Within an ML model of a dielectric-dependent hybrid + SOC, potassium tantalate/K0.5Ag0.5Ta0.5Sb0.5O3 (substrate: KTaO3(001)) (remark: this method failed a lab check) is found to have an electron barrier from KTaO3 into K0.5Ag0.5Ta0.5Sb0.5O3 of 0.89 eV.